Within ML-r2SCAN, LaRu<sub>2</sub>P<sub>2</sub> [I4/mmm] is found to have a resistivity ρ at 300 K of 39.9 micro-ohm cm.

Nd<sub>3</sub>Al<sub>2</sub>In<sub>6</sub>Cu<sub>6</sub>Si<sub>3</sub> [Aea2] was studied in ML-r2SCAN, where its resistivity ρ at 300 K equals 27.0 micro-ohm cm.

Within ML-PBEsol with spin–orbit coupling, ScTa4BeHC4 [P1] is found to have a resistivity ρ at 300 K of 32.3 micro-ohm cm.

Zr<sub>18</sub>Zn<sub>2</sub>SnN<sub>12</sub> [Cmcm] was studied in ML-r2SCAN, where its resistivity ρ at 300 K equals 77 micro-ohm cm.

CrCoGe [Pnma] was studied in ML-r2SCAN, where its resistivity ρ at 300 K equals 87 micro-ohm cm.

Within ML-r2SCAN, Gd<sub>5</sub>Pt<sub>3</sub> [C2/c] is found to have a resistivity ρ at 300 K of 133 micro-ohm cm.

Within ML-PBEsol with spin–orbit coupling, ordered Si<sub>0.25</sub>Sn<sub>0.75</sub> [P6<sub>3</sub>/m] is found to have a resistivity ρ at 300 K of 23.9 micro-ohm cm.

Within ML-r2SCAN, Y<sub>4</sub>ON [P2/m] is found to have a resistivity ρ at 300 K of 71 micro-ohm cm.